These calculated values have been blurred a little, so none is exact

- ZnS (space group F-43m), Cu migration by the vacancy mechanism, zinc-blende, on Zn's site, paired with a vacancy of Zn, charge -3: approximate r2SCAN (remark: The guest and the vacancy have formal charges of one sign, so they may repel, and be kept together only by the definition) E_m (3D) 1.43 eV
- tetragonal tin(II) oxide, diffusion of interstitial sodium, +1 charge state: approximate HSE06 migration barrier in the (0 0 1) plane 0.45 eV
- α-quartz silicon(IV) oxide, migration of the N_O–v_O pair, +1 charge state: approximate r2SCAN (remark: r2SCAN's barrier changed by -0.33 eV from the smaller supercell to the larger, so it may not be converged in the cell's size; In r2SCAN a form with the empty site further from the guest, or the host further rearranged, lies up to 1.1 eV below the lowest compact form; The r2SCAN search in 72 sites also met a path whose top is at only about 3.4 eV) E_m (3D) 4.13 eV
- θ-aluminum(III) oxide, diffusion of interstitial carbon, -2 charge state: approximate HSE06 barrier to migration in the [0 1 0] direction 1.29 eV
- hexagonal boron nitride, diffusion of interstitial beryllium, +2 charge state: approximate r2SCAN migration barrier in the (0 0 1) plane 0.23 eV
- zinc-blende ZnTe, diffusion of interstitial hydrogen, +1 charge state: approximate r2SCAN E_m (3D) 0.27 eV